Estimates for ideal, clean interfaces

Within ML-r2SCAN+rVV10, P63mc cadmium bromide (0001) [4H polytype] on top of Fm-3m magnesium oxide (100) is found to have a work of separation of 0.2 J/m².
Within ML-r2SCAN+rVV10, Pm-3m TbMg(100) on top of R-3m boron suboxide (01-12) (remark: this method failed a lab check: work of separation) is found to have a work of separation of 3.8 J/m².
Within ML-r2SCAN+rVV10, Pa-3 platinum diphosphide (100) on top of P-3m1 BaMg2Bi2(0001) is found to have a work of separation of 1.2 J/m².
cerium(001) on top of orthorhombic perovskite-structured sodium tantalate (010) was studied in ML-r2SCAN+rVV10 (remark: this method failed a lab check: a work of adhesion's change between two substrates), where its work of separation equals 1.1 J/m².
Within ML-r2SCAN+rVV10, Fm-3m LuS(100) on P-31c Ti3O(0001) is found to have a work of separation of 2.3 J/m².
P-3c1 Mg4Nb2O9(0001) on Fm-3m K2O(111) was studied in ML-r2SCAN+rVV10, where its work of separation equals 0.8 J/m².
Within ML-r2SCAN+rVV10, I4/mmm molybdenum disilicide (001) on top of Fd-3m silicon(110) (remark: this method failed a lab check: work of separation) is found to have a work of separation of 2.6 J/m².
Within ML-r2SCAN+rVV10, Im-3m W(111) on F-43m GaP(100) (remark: this method failed a lab check: work of separation) is found to have a work of separation of 3.6 J/m².
Within ML-r2SCAN+rVV10, Fm-3m lanthanum(100) on top of Pa-3 palladium diarsenide (100) is found to have a work of separation of 2.8 J/m².
Within ML-r2SCAN+rVV10, Pm-3m NiAl(110) on P-42m AgIn5Se8(001) (remark: this method failed a lab check: work of separation) is found to have a work of separation of 0.7 J/m².
Within ML-r2SCAN+rVV10, Pbcn ditungsten carbide (010) on top of Pnma neodymium gallate (110) (remark: this method failed a lab check: work of separation) is found to have a work of separation of 2.6 J/m².
Sn(100) on YVO4(100) (zircon structure) was studied in ML-r2SCAN+rVV10 (remark: this method failed a lab check: a work of adhesion's change between two substrates), where its work of separation equals 0.4 J/m².
Within ML-r2SCAN+rVV10, Pmc21 AlInN2(110) [wurtzite (10-10)] on I41/a BaMoO4(101) is found to have a work of separation of 1.1 J/m².
Within ML-r2SCAN+rVV10, P42/mnm iridium oxide (100) on top of Pnma germanium monosulfide (100) (remark: this method failed a lab check: work of separation) is found to have a work of separation of 1.7 J/m².
Cmce gallium(111) on top of P6/mmm LaGa2(0001) was studied in ML-r2SCAN+rVV10, where its work of separation equals 2.6 J/m².
Im-3m potassium(110) on top of Ibam Ba2ZnBi2(010) was studied in ML-r2SCAN+rVV10 (remark: this method failed a lab check: work of separation), where its work of separation equals 0.4 J/m².